Within ML-HSE06, trigonal LiGeSbF₆ (space group P3, no. 143) is found to have a predicted band gap of 5.6 eV. Os(0001) bonded to La₂SiO₅(−101) was studied in ML-r2SCAN+rVV10 (remark: this method failed a lab check), where its interface separation energy equals 1.2 J m-2.